Learned estimates of DFT results for possibly hypothetical materials (not simulated directly).

ML-r²SCAN run on Mo (molybdenum), Cr at infinite dilution finished: solution enthalpy referenced to the pure solute element = 0.20 eV